Estimated by a model fitted to DFT

With ML-predicted HSE06, we obtain for a nearest-neighbor pair of an extra, interstitial F atom and an extra, interstitial Cu atom in 4H-SiC (P63mc) a binding energy at E_F = mid-gap of 0.92 eV.
Calculations on substitutional silicon paired with interstitial vanadium in diamond (carbon) with estimated hybrid DFT (HSE06) yield a complex binding energy ((Si_C-vanadium_i)⁰ from Si_C⁰ + vanadium_i⁰, isolated defects minus complex) of 0.7 eV.
Calculations on substitutional Mg on the Ga site directly beside the Sn-on-In substitution in CuAu-I ordered InGaAs2 (an ordered alloy) with surrogate HSE06 yield a binding energy of the 0 complex of 0.28 eV.
With ML-predicted HSE06, we obtain for the nearest-neighbour pair of Be occupying one In site and Ga at a site normally held by P in zinc-blende InP a Fermi-level-dependent binding energy at mid-gap of 0.76 eV.
With ML-predicted HSE06, we obtain for a complex of a Ga atom occupying a Ge site and S replacing an O atom in quartz-type GeO2 a binding energy (positive if they attract) (Fermi level at the conduction band's bottom) of 0.41 eV.
Calculations on the V_S-K_i pair in 2H-MoS2 with ML-estimated HSE06 yield a pair binding energy (v_S(-2) + K_i(+1) → v_S–K_i(-1)) of 1.25 eV.
With ML-HSE06, we obtain for Hf on O's site next to W on Hf's site in HfO2 (Pca21) a stabilization energy of the pair in Hf_O(+4) + W_Hf(+2) → Hf_O–W_Hf(+6) of 0 eV.
Calculations on a Ni interstitial beside interstitial N in zinc-blende GaAs (F-43m) with ML-HSE06 yield a complex binding energy for total charge +1 of 0.74 eV.
Calculations on B at a site normally held by Si directly beside the As-on-Si substitution in c-Si with ML-predicted HSE06 yield a charge-neutral pair binding energy of 1.51 eV.
Calculations on the nearest-neighbour pair of Ti at a site normally held by Ga and S at a site normally held by N in wurtzite GaN with ML-HSE06 yield a binding energy (positive if they attract) (S_N(+1) + Ti_Ga(0) → S_N–Ti_Ga(+1)) of 0.29 eV.
With ML-predicted HSE06, we obtain for the Be_W-N_S complex in tungstenite (WS2) (P63/mmc) a binding energy with the Fermi level at the valence band's top of 0.19 eV.
With surrogate HSE06, we obtain for Sn on Zn's site next to interstitial C in wurtzite ZnO (P63mc) a complex binding energy for total charge +4 of -1.95 eV.
Calculations on N on O's site next to interstitial Cl in hexagonal La2O3 (P-3m1) with estimated HSE06 yield a binding energy (positive if they attract) (between neutral defects) of 1.19 eV.
With estimated HSE06, we obtain for N on the Ge sublattice and one P atom in place of a host Ge atom side by side in germanium a E_B (neutral) of 1.47 eV.
With surrogate HSE06, we obtain for Sc on the Zr site paired with a Zr vacancy in monoclinic ZrO2 a binding energy, neutral complex from neutral partners of -0.2 eV.
Calculations on the 1NN complex of the C_N substitutional defect with the Sn_Al substitutional defect in wurtzite AlN with estimated HSE06 yield a binding energy associated with C_N(0) + Sn_Al(+1) → C_N–Sn_Al(+1) of 0.63 eV.
With ML-HSE06, we obtain for Mo substituting for In in the first coordination shell of substitutional W on the In site in bixbyite In2O3 (Ia-3) a Fermi-level-dependent binding energy at mid-gap of -2.19 eV.
Calculations on an extra, interstitial boron atom beside tungsten replacing a boron atom in cubic BAs (F-43m) with surrogate HSE06 yield a E_B (neutral) of 2.11 eV.
Calculations on Al substituting for Ti directly beside one Be atom in place of a host Ti atom in rutile TiO2 with surrogate HSE06 yield a binding energy (positive if they attract) (Al_Ti(-1) + Be_Ti(0) → Al_Ti–Be_Ti(-1)) of 0.43 eV.
Calculations on the Cd_Cu-V_O complex in Cu2O (Pn-3m) with ML-HSE06 yield an equilibrium binding energy at the conduction band's bottom of 0.57 eV.
With surrogate HSE06, we obtain for F on S's site next to interstitial Cu in zinc-blende ZnS an energy lowering upon pairing, F_S(-1) + Cu_i(+1) → F_S–Cu_i(0) of 1.5 eV.
Calculations on Cd substituting for Al beside substitutional Be on the Al sublattice in rhombohedral perovskite LaAlO3 with ML-predicted HSE06 yield a binding energy of the pair in charge state -1 of 0.31 eV.
With ML-HSE06, we obtain for K on Si's site next to Re on Si's site in HfSiO4 (I41/amd) a binding energy, neutral complex from neutral partners of 5.42 eV.
With ML-predicted HSE06, we obtain for interstitial F paired with a K atom at an interstitial site in β-Ga2O3 a binding energy (attraction positive) for F_i(0) + K_i(+1) → F_i–K_i(+1) of 0.38 eV.
With estimated HSE06, we obtain for Na at a site normally held by Y with one Ge atom in place of a host Y atom as its nearest neighbour in bixbyite Y2O3 a binding energy for all-neutral constituents of 4.1 eV.
With ML-predicted HSE06, we obtain for the first-neighbour pair formed by Cd on the Be sublattice and one N atom in place of a host O atom in wurtzite BeO a neutral complex dissociation energy of 0.65 eV.
With surrogate HSE06, we obtain for an interstitial N atom paired with one Si atom in place of a host Zr atom at nearest-neighbour distance in HfZrO4 (Pc) (an ordered alloy) an energy released by the reaction Si_Zr(0) + N_i(+2) → Si_Zr–N_i(+2) of 1.63 eV.
Calculations on a C_N substitution paired with I replacing a N atom in h-BN (P63/mmc) with ML-predicted HSE06 yield a complex binding energy for total charge +1 of 2.29 eV.